These calculated values have been blurred a little, so none is exact

When B in place of one N atom in h-BN (space group P63/mmc) is calculated with approximate HSE06 (remark: B_N(+1) may not be converged), the transition level above valence band (+1/0) is 0.53 eV.

We ran approximate HSE06 on a complex of a Sn_Hf substitution and a vacancy on the O site in monoclinic HfO2 (space group P21/c) and found that its fixed-charge binding energy (q = -1) is 1.81 eV.

When the Zr interstitial in charge state +4 in SiC (space group P63mc) (4H) is calculated with approximate HSE06, the long-range migration barrier (within the (0 0 1) plane) is 1.95 eV.

When an indium vacancy in In0.5Ga0.5As, with In and Ga in alternate (001) planes (the real alloy is mostly random) is calculated with approximate HSE06 (remark: v_In can rearrange into a lower defect), the 0/-1 charge-state transition energy above the VBM is 0.01 eV.

We ran approximate HSE06 on Ar interstitial with charge 0 in TiO2 (rutile) (remark: In r2SCAN a form with the displaced host atom further from the guest, or the host further rearranged, lies up to 0.3 eV below the lowest compact form) and found that its activation energy for migration (along [0 0 1]) is 1.26 eV.

We ran approximate HSE06 on a nearest-neighbor pair of Ta in place of one Sn atom and Ga substituting for Sn in rutile SnO2 and found that its fixed-charge binding energy for Ga_Sn(0) + Ta_Sn(+1) → Ga_Sn–Ta_Sn(+1) is 0.28 eV.

We ran approximate HSE06 on a N atom occupying an O site next to Sn on the In site in bixbyite In2O3 (space group Ia-3) and found that its reaction energy gain for N_O(+1) + Sn_In(+1) → N_O–Sn_In(+2) is 0.11 eV.

We ran approximate HSE06 on a V_Zn vacancy beside the Zn vacancy in wurtzite ZnO (remark: the host may rearrange around v_Zn–v_Zn(-1)) and found that its energy released by the reaction v_Zn(-1) + v_Zn(0) → v_Zn–v_Zn(-1) is 1.46 eV.